Learned estimates of DFT results for possibly hypothetical materials

At the ML-DFT-HSE06 level, Th₂VO₄ in P4₁22, No. 91 shows an electronic contribution to the dielectric constant of 6.85.
According to ML-r2SCAN+U, a neutral W vacancy in AcCu7W8O32 in C2 (W-rich) has a defect formation energy of 10.02 eV.
At the ML-RPBE level, Sr₃ZnSi₂ (102̄) in P2₁/c, No. 14 shows a RPBE adsorption energy of HCOO of -2.80 eV.
According to ML-DFT-r2SCAN, FeAs in Pnma, No. 62 (remark: without LO-TO splitting) has a top zone-centre optical mode of 309 1/cm.
According to ML-DFT-r2SCAN, AgNO3 in R3c has an electronic contribution to the dielectric constant of 3.46.
According to ML-HSE06 + spin-orbit coupling, the junction between GaAs and Si₀.₉₆₈₇₅Sn₀.₀₃₁₂₅, (110) orientation, at the in-plane lattice constant of AlP (remark: this method failed a lab check) has a CBO (Si₀.₉₆₈₇₅Sn₀.₀₃₁₂₅ − GaAs) of -0.44 eV.
At the ML-r2SCAN with hybrid band edges level, amorphous Al0.6N0.4O1.9 on 4H-SiC (remark: a learned potential made the glass; this method failed a lab check) shows an electron injection barrier of 1.24 eV.
At the ML-DFT-r2SCAN level, Sr₂Li₈Ca₃N₆ in P2₁/c, No. 14 shows a hole effective mass of 2.96 m₀.
At the ML-r2SCAN with HSE06 band edges level, a film of Na on AlGaN₂ (101̄0) (remark: this method failed a lab check) shows an n-SBH of 1.78 eV.
According to ML-r2SCAN and r2SCAN+rVV10, ordered Mg₀.₅Zn₀.₅Te in Pmn2₁, No. 31 has an electronic contribution to the dielectric constant of 6.21.
At the ML-DFT-r2SCAN level, NbCr₂N₃ in P6̄2m, No. 189 shows an E_form of -0.85 eV/atom.
At the ML-DFT-r2SCAN level, Nd₆MoO₁₂ in P4₂/m, No. 84 shows a compression modulus of 138 GPa.
At the ML-r2SCAN+rVV10 level, melt-quenched amorphous Sb₇₅Te₅Se₂₀ (at.%) (remark: a learned potential made the glass) shows a ΔEf of 0.03 eV/atom.
According to ML-DFT-HSE06, Mg₄MnSe₅ in C2/m, No. 12 has an electronic contribution to the dielectric constant of 6.31.
At the ML-r2SCAN+U level, YCoB2O6 in R3 shows an E_form of -2.63 eV/atom.
According to ML-DFT-r2SCAN, ZrBeB (101̄1) in P6̄m2, No. 187 has a H₂O adsorption energy (r2SCAN) of -1.21 eV.
According to ML-r2SCAN+rVV10 with HSE06 band edges, SrGa₂Te₄ (010) (Cccm) covered by Zr (101̄1) (P6₃/mmc) (remark: this method failed a lab check) has an n-SBH of -0.22 eV.
According to ML-r2SCAN+rVV10, Si20H20AuF6N4Sb in P1 has a conduction-band effective mass of 1.34 m₀.
According to ML-r2SCAN+rVV10, H₃₀C₂₁N₄O₆ in Cc, No. 9 has a compression modulus of 13.5 GPa.
According to ML-r2SCAN+rVV10, Rb₆PdH₂ in C2/m, No. 12 has a predicted E_gap of 0.00 eV.
At the ML-r2SCAN with HSE06 band edges level, a Cd vacancy (VCd) in CdY₂S₄ in Pnma, No. 62 (defect formation energy minimized over growth conditions) (remark: further charges may be stable) shows a ΔHf (EF = E_VBM + Eg/2) of 0.94 eV.
At the ML-DFT-r2SCAN level, Hf₂Zr₂SnGeN₈ in Imma, No. 74 shows a shear modulus of 126 GPa.
At the ML-DFT-r2SCAN level, a film of Be on ZnSe (110) shows an interfacial energy of 1.69 J m-2.
According to ML-DFT-r2SCAN, YOSe in I4/mmm, No. 139 has an electronic contribution to the dielectric constant of 6.81.
According to ML-DFT-r2SCAN, a-SiO₂/(B,Nb)Ox/a-HfO₂ (interlayer with B:Nb = 50:50 and 10.9×10¹⁴ cations cm⁻²) (remark: a learned potential made the glass; this method failed a lab check; the HfO2 is largely crystalline) has a shift in threshold voltage of -0.192 V.
At the ML-r2SCAN+U level, TeMoP₄O₁₂ in C2/c, No. 15 shows a conduction-band effective mass of 10.3 m₀.
According to ML-DFT-r2SCAN, a film of PtIn₂ on Ga₂AsSb (001) has an interfacial energy of 0.78 J m-2.
According to ML-r2SCAN+rVV10 with HSE06 band edges, the single-layer WS₂/Mo (111) interface (remark: this method failed a lab check) has an n-SBH of 0.67 eV.
At the ML-DFT-r2SCAN level, amorphous Si39B31Al30 oxynitride with 36% N (remark: a learned potential made the glass) shows a static dielectric constant of 6.24.
According to ML-DFT-r2SCAN, MgGaV₆ in P3̄1m, No. 162 has an E_form of -0.02 eV/atom.
According to ML-DFT-r2SCAN, the (100) surface of Rh5Pd4 in I4/mmm has a surface formation energy of 2.10 J m-2.